Calculated results with some random noise added

{"compound": "monoclinic hafnium oxide", "system": "substitutional Lu impurity at the Hf site adjacent to a substitutional La impurity at the Hf site", "method": "approximate hybrid DFT (HSE06)", "remark": "the host may rearrange around La_Hf–Lu_Hf(+2); the host may rearrange around La_Hf–Lu_Hf(+1)", "(2+/+) level relative to the valence band maximum [eV]": 0.2}